Surrogate-model predictions

## quartz-type GeO2, vacancy–O defect pair (V_Ge–O_Ge)
surrogate HSE results
binding energy E_b (energy released on pairing) for O_Ge^{0} + V_Ge^{0} ⇌ (O_Ge-V_Ge)^{0}: 1.63 eV

## 2H-MoS2 [P63/mmc], Ga on Mo's site next to Nb on Mo's site
estimated HSE results
binding energy E_b (energy released on pairing) for Ga_Mo^{-2} + Nb_Mo^{-1} ⇌ (Ga_Mo-Nb_Mo)^{-3}: -0.85 eV

## monoclinic HfO2 [P21/c, no. 14], La–F defect pair (La_Hf–F_O)
ML-predicted HSE results
binding energy E_b (energy released on pairing) for F_O^{+1} + La_Hf^{-1} ⇌ (F_O-La_Hf)^{0}: 0.56 eV

## bixbyite Y2O3, vacancy–P defect pair (V_Y–P_Y)
surrogate HSE results
binding energy E_b (energy released on pairing) for P_Y^{+2} + V_Y^{0} ⇌ (P_Y-V_Y)^{+2}: 1.21 eV

## w-AlN, Mn–vacancy defect pair (Mn_i–V_Al)
ML-predicted HSE results
binding energy E_b (energy released on pairing) for V_Al^{0} + Mn_i^{+2} ⇌ (V_Al-Mn_i)^{+2}: 4.42 eV

## bixbyite Sc2O3, P–La defect pair (P_O–La_Sc)
estimated HSE results
binding energy E_b (energy released on pairing) for La_Sc^{0} + P_O^{+5} ⇌ (La_Sc-P_O)^{+5}: 0.5 eV

## diamond cubic Si [Fd-3m], interstitial C next to interstitial Co
ML-predicted HSE results
binding energy E_b (energy released on pairing) for Fermi energy at the valence band edge: 0.66 eV

## β-Si3N4 [P63/m, no. 176], Ti–Nb defect pair (Ti_Si–Nb_Si)
ML-estimated HSE results
binding energy E_b (energy released on pairing) for neutral pair from neutral constituents: 0.61 eV